Neural-network predictions for real and hypothetical materials:

ML TiS3 in contact with NiTe2
functional: ML-r2SCAN+rVV10
rigid work of separation: 0.34 J m⁻²

Rb2CaPaS4 (P2/m)
functional: ML-r²SCAN
optical permittivity ε_opt: 4.46

InZnPTe (Pmn2_1), (100) slab
functional: ML-r²SCAN
γ_surf: 0.46 J m⁻²

FeNiPb glass (atomic ratio Fe:Ni:Pb = 76:17:7)
functional: ML-r²SCAN
remark: a learned potential made the glass
E_form: 0.14 eV/atom

TbTa2N3 (terbium tantalum nitride) (Immm)
functional: ML-r²SCAN
remark: 4f levels left out
estimated bandgap: 0.00 eV

Ra2PO2N2H (Pnma)
functional: ML-r²SCAN
remark: without LO-TO splitting
highest Γ-point phonon frequency: 2895 1/cm

boron fluoride oxide (BOF) (Pca2_1), O vacancy (V_O)
functional: ML-HSE
remark: further charges may be stable
(0/-) level relative to the valence band maximum: 7.99 eV

Ba2Pt6As5 (barium platinum arsenide) (I4/mmm)
functional: ML-r²SCAN
formation enthalpy: -0.69 eV/atom